I4/m Ti5Se4(100) on I-42m Zr3GeO8(101) | ML-r2SCAN+rVV10 with HSE06 band edges (remark: this method failed a lab check) | electron barrier height: 1.28 eV
Cd0.4375Mg0.5625S–MgS0.25Se0.75 heterointerface grown on Cd0.4375Mg0.5625S(001) | ML-HSE06+SOC (remark: this method failed a lab check) | conduction-band offset (MgS0.25Se0.75 minus Cd0.4375Mg0.5625S): 0.60 eV
F6IrMn in R-3, no. 148 | ML-HSE06 hybrid DFT | optical dielectric constant: 2.82
(10-11)-oriented Cd4Mg2Zr3 surface in P6/mmm, no. 191 | ML-r2SCAN+rVV10 | surface energy: 1.45 J/m^2